Please note that all values here are machine-learned estimates of the indicated method's results, not actual calculations or measurements. Some random noise has been added.

If you need the binding energy of the complex (positive means attraction) for neutral defects for N on Si's site next to interstitial Sc in diamond cubic Si (Fd-3m), estimated HSE06 gives 2.4 eV.
At the estimated HSE06 level, the complex binding energy (> 0 is attractive) for neutral defects for substitutional Bi on the Si site adjacent to a B interstitial in zinc-blende Si0.5Ge0.5 (an ordered alloy) is 0.5 eV.
For Si-terminated X1 oxyorthosilicate-type La₂SiO₅(010) covered first with C at a dose of 1.3e15 cm^-2 and then with Rh(111) (remark: not checked against measurements), estimated r2SCAN gives the relaxed work of separation (cost per unit area of detaching the film, with the impurity on the more favourable face) as 0.46 J m⁻².
Result for N on S's site next to Sc on W's site in 2H-WS2 (P63/mmc), estimated HSE06 level, complex binding energy (energy released on pairing) for neutral pair from neutral constituents: 0.40 eV.
The estimated r2SCAN interfacial work of separation (both surfaces relaxed, impurity retained by the one that binds it more strongly) for a film of Cu(111) on Al₂O₃(0001) (corundum type) with Cl impurities at 1.2e15 cm⁻² at the interface (remark: not checked against measurements) is 0.26 J m⁻².
With exchange and correlation described by estimated HSE06, the binding energy (positive if they attract) (between neutral defects) for the Auᵢ–Ni_{Si} center in Si (silicon) is about 2.5 eV.
What does estimated r2SCAN give for the solute segregation energy (energy with the dopant at its preferred interface site less that with it in the semiconductor) of substitutional Ga on the Si site at the plane of contact between C₄₉-TiSi₂ and SiGe(110) (remark: an idealized interface)? -0.38 eV.
According to estimated HSE06, the binding energy of the complex (neutral defects, energy cost of separating the pair) for P on O's site next to interstitial Pt in alpha-quartz GeO2 (P3121) equals 4.8 eV.
With the estimated r2SCAN functional, the energy of segregation (dopant at the optimal interface site minus dopant in the semiconductor) for the Na interstitial at the interface between Er₅Si₃ and Si(111) (remark: an idealized interface) works out to -1.63 eV.
Using estimated HSE06, we find that the neutral-pair binding energy for a defect pair in MoTe₂ monolayer with the Cr-on-Te substitution next to one C atom in place of a host Mo atom is 2.5 eV.
Turning to the Os(0001)/GeO₂(110) (rutile type) interface after the addition of F impurities at 7.0e14 cm⁻² (remark: not checked against measurements), the estimated r2SCAN interfacial work of separation amounts to about 0.93 J m⁻².
The estimated HSE06 functional places the complex binding energy for neutral defects (energy cost of separating the pair) for lithium at an interstitial site paired with zinc at an interstitial site (Li_i–Zn_i) in corundum (Al2O3) at -0.4 eV.
Based on estimated r2SCAN, the impurity-modified work of separation for the La(001)/B-terminated aluminium diboride-type TiB₂(0001) interface with Al at 8.4 atoms per nm² (remark: not checked against measurements) is estimated at 3.34 J m⁻².
For the O interstitial placed at the Ti₂Cu₃ (relaxed from COD 1525232)-on-Si(100) interface (remark: an idealized interface), we find the estimated r2SCAN segregation energy per dopant atom to be -1.0 eV.
Estimated HSE06 | the Ba–C complex (BaSi–CSi) in diamond cubic Si (Fd-3m) | Eb for neutral pair from neutral constituents (energy cost of separating the pair) | 1.4 eV
Result for Ba on Al's site next to interstitial Sc in rhombohedral LaAlO3 (R-3c), estimated HSE06 level, association energy (neutral pair from neutral constituents, positive if bound): 5.2 eV.
